Approximate values: calculated results with some random noise added.

The short answer is that the approximate HSE06 with spin–orbit coupling change in electron Schottky barrier height for Al in a void of the film (site 1, with 2 Ti and 6 Si as neighbours) at a contact of amorphous Ti0.50Si0.50 on Si, wide sample 3 is -0.12 eV.
In the case of the a-Ti0.50(Si,Ge)0.50/Si0.5Ge0.5 interface (wide sample 3) with S in a cavity of the amorphous film (site 1, surrounded by 1 Ti, 3 Ge and 3 Si atoms), the change in electron Schottky barrier height from approximate r²SCAN (VASP, relaxed, k points: 3) is 0.0 eV.
For reference, the approximate HSE06 with spin–orbit coupling change in electron Schottky barrier height for Sb for Ge in the film (site 1, with 1 Ti and 4 Ge as neighbours) at a contact of amorphous Ti0.33(Si,Ge)0.67 on Si0.5Ge0.5, sample 2 is about -0.15 eV.
Applied to a-Hf0.50Si0.50/Si (contact sample 4, dopant: S_Si, plane 3, site 3, NN: 4 Si), approximate HSE06 with spin–orbit coupling gives the change in electron Schottky barrier height as about -0.56 eV.
Modelling the P_Si defect coordinated to 1 Ti and 4 Si at site 4 in plane 2 of Si/a-Ti0.33Si0.67 junction sample 2 with approximate r²SCAN (VASP, relaxed, k points: 4), one finds that the change in electron Schottky barrier height is about 0.00 eV.
Note on a-Co0.50Si0.50/Si (contact sample 2, dopant: P_Si, plane 4, site 3, NN: 4 Si): change in electron Schottky barrier height with approximate HSE06 with spin–orbit coupling is -0.9 eV.
Approximate r²SCAN (Ansatz, unrelaxed, k points: 2, spin orbit: False) puts the change in electron Schottky barrier height for Sn in a void of the film (site 1, with 4 Ti and 5 Si as neighbours) at a contact of amorphous Ti0.50Si0.50 on Si, sample 23 at -0.20 eV.
Property: change in electron Schottky barrier height; system: As for Ge in plane 3 (site 1, with 4 Ge as neighbours) at a contact of amorphous Ti0.50Ge0.50 on Ge, sample 2; approximate HSE06 (VASP, unrelaxed, k points: 4) value: -0.4 eV.
This section concerns the tin dopant occupying germanium site 3 in atomic plane 1, surrounded by 1 Ti, 2 Ge and 1 Si atoms, in sample 2 of the interface between Si0.5Ge0.5 and amorphous Ti0.33(Si,Ge)0.67, whose change in electron Schottky barrier height in approximate HSE06 (VASP, unrelaxed, k points: 2, spin orbit: False) is about -0.1 eV.
Approximate r²SCAN (Ansatz, unrelaxed) change in electron Schottky barrier height for silicon contacted by amorphous Ti0.50Si0.50 (wide sample 1) with the Si atom at site 7 of plane 2 (first neighbours: 2 Ti, 4 Si) replaced by As: about 0.0 eV.
Estimated change in electron Schottky barrier height for an amorphous Ti0.50(Si,Ge)0.50 contact on Si0.5Ge0.5 (sample 17) with P next to 2 Ti, 2 Ge and 2 Si atoms at void site 3 of the film (approximate HSE06 with spin–orbit coupling): about -0.06 eV.
For a-Ti0.50Si0.50/Si (contact sample 26, dopant: P_Si, plane 3, site 4, NN: 4 Si), we find the approximate HSE06 with spin–orbit coupling change in electron Schottky barrier height to be about -0.26 eV.
For P for Si in the film (site 23, with 7 Ti and 2 Si as neighbours) at a contact of amorphous Ti0.50Si0.50 on Si, wide sample 7, the approximate HSE06 with spin–orbit coupling change in electron Schottky barrier height is about -0.02 eV.
The short answer is that the approximate r²SCAN (VASP, relaxed) change in electron Schottky barrier height for S for Si in plane 3 (site 1, with 4 Si as neighbours) at a contact of amorphous Ti0.50Si0.50 on Si, sample 17 is -0.8 eV.
